At the ML-r2SCAN+SOC level, La2OS2 in Pnma shows a r2SCAN+SOC band gap of 2.45 eV.